Machine-learning estimates for possibly hypothetical materials (not simulated directly).

NaMgNiF$_6$ (space group C2/c, #15) (300 K) was studied in ML-r2SCAN+U, where its κ$_{ph}$ ∥ c equals 2.17 W/(m K).
Hf$_2$MoZr (space group Fm$\bar{3}$m, #225) was studied in ML-r²SCAN, where its spectral reflectance R(λ) at 633 nm equals 52.8 %.
Within ML-r2SCAN+rVV10, cubic YbHg (100) on a cubic BaTe (100) substrate is found to have a closest atomic contact across the interface of 3.18 Å.
Sr$_2$Ca$_2$NF$_5$ (space group Immm, #71) was studied in ML-GW (G0W0 from r2SCAN), where its predicted min. direct gap (incl. SOC) equals 4.07 eV.
Y$_6$Ge$_2$O$_2$N (space group C2/m, #12) was studied in ML-r²SCAN, where its average imaginary part of the interband relative permittivity (800–2500 nm) equals 16.8.
Within ML-r²SCAN, Ba$_5$MnSe$_4$ (space group P4/mmm, #123) is found to have a real part of the dielectric function at 633 nm of 3.3.
Mo$_2$AlB$_2$ (space group P4/mbm, #127) was studied in ML-r²SCAN, where its T$_{Debye}$ equals 721 K.
Interstitial Se in SiSe2 (space group P-3m1) (in the growth that favours it most) was studied in ML-r2SCAN+rVV10 with HSE06 band edges (remark: further charges may be stable), where its charge-state +2 formation energy (E$_F$ at the VB maximum) equals 0.71 eV.
Within ML-HSE06 + SOC, the junction between In$_{0.1875}$Al$_{0.125}$Ga$_{0.6875}$As and In$_x$Al$_{1-x}$P (x = 0.625), pseudomorphic on GaAs(001) is found to have a predicted energy gap of the second layer of 2.18 eV.
Within ML-r²SCAN, NaNbSiO$_4$ (space group P1, #1) is found to have a cohesive energy of the solid of 6.08 eV atom⁻¹.
Within ML-r2SCAN+U, V$_2$SnF$_6$ (space group C2/m, #12) is found to have a heat of formation with spin-orbit effects included of -2.67 eV atom⁻¹.
Sc$_2$Al$_2$Zn$_2$O$_7$F$_2$ (space group P4/nmm, #129) was studied in ML-r2SCAN+rVV10, where its vibrational free energy F$_{vib}$ at T = 298 K equals 50 meV atom⁻¹.
Within ML-r2SCAN+rVV10, GaSe (0001) [P6$_3$/mmc] on a Nb$_3$N$_5$ (001) [Cmcm] substrate is found to have an interface dipole barrier of -0.43 eV.
Within ML-r²SCAN, Sr$_4$RuNbO$_8$ (space group Cmmm, #65) is found to have a bulk modulus under hydrostatic loading of 135 GPa.
YbRh$_3$B$_2$ (space group P6/mmm, #191) was studied in ML-r²SCAN, where its spectral position of the reflectivity minimum equals 505 nm.
Mg$_5$Au (space group Cmcm, #63) was studied in ML-r²SCAN, where its color coordinate L* equals 94.2.